Surrogate-model predictions

Crystal, Symmetry, System, Method, Result
monoclinic HfO2, -, interstitial In atoms with charge +1, ML-r2SCAN, long-range migration barrier 2.19 eV
AlAs, F-43m, "migration of interstitial Au, zinc-blende, charge -1", ML-HSE06, migration barrier 0.74 eV
hexagonal La2O3, -, "Ba_La-V_La pair, q = -4", surrogate r2SCAN, long-range migration barrier 1.96 eV
germanium, -, C on the Ge site paired with a Ge vacancy in charge state +1, surrogate HSE06, hopping barrier for long-range diffusion 2.13 eV
Ga2O3, C2/m, "Cr interstitial [+2], β-phase", ML-HSE06, hopping barrier for long-range diffusion 0.58 eV
GaAs, F-43m, "interstitial C, q = -2, zinc-blende", ML-predicted r2SCAN, migration barrier 1.03 eV
ZrO2, P42/nmc, "Ti migration by the interstitial mechanism, tetragonal, charge 0", ML-estimated r2SCAN, kinetic barrier to long-range diffusion 1.54 eV
MgO, -, "vacancy-mediated As_O (V_O partner) in charge state +1, rock-salt", surrogate r2SCAN, kinetic barrier to long-range diffusion 3.46 eV